Estimates for ideal, clean interfaces

| Crystal | Theory | Remark | Work of separation [J/m²] |
|---|---|---|---|
| Sc₄C₃(100) with a RbAlF₄(001) overlayer | ML-predicted r²SCAN+rVV10 | - | 0.74 |
| Pm-3m VRh3(100) on I-42d CuAlTe2(103) | ML-predicted r²SCAN+rVV10 | this method failed a lab check: work of separation | 2.76 |
| Y₃TaO₇(110) with a VTc(111) overlayer | ML-predicted r²SCAN+rVV10 | this method failed a lab check: work of separation | 2.1 |
| Al₃Sc(111)/HfN(001) (rock salt type) interface | ML-predicted r²SCAN+rVV10 | this method has passed no lab check, and failed one on pairs that react | 2.09 |
| Pnma TiB(101) on P6/mmm TiB2(0001) | ML-predicted r²SCAN+rVV10 | - | 6.58 |
| Y₂Ge₂O₇(100) with a Nb₄N₅(100) overlayer | ML-predicted r²SCAN+rVV10 | this method failed a lab check: work of separation | 1.59 |
| Fm-3m Rh(111) on Pm-3m HfRu(110) | ML-predicted r²SCAN+rVV10 | - | 5.12 |
| CuS₂(100) with an IrSi(101) overlayer | ML-predicted r²SCAN+rVV10 | - | 1.34 |